{"compound": "Y₄Pd₃Mo", "space_group": "No. 123", "method": "ML-r2SCAN meta-GGA", "optical absorption per unit volume of a small spherical particle in water between 400 and 700 nm [μm²/μm³]": 24}
{"compound": "YRh₂Ti", "space_group": "No. 123", "method": "ML-r2SCAN meta-GGA", "optical absorption per unit volume of a small spherical particle in water between 400 and 700 nm [μm²/μm³]": 13}